formula, space group, functional, result
orthorhombic CsScW2O8, Cmcm, ML-DFT-r2SCAN, electronic dielectric permittivity εel (r2SCAN meta-GGA) 3.3
Ba2Bi2O5, Ima2, "ML-HSE06, on the structure from r2SCAN", electronic contribution to the relative permittivity at the HSE06 level 4.6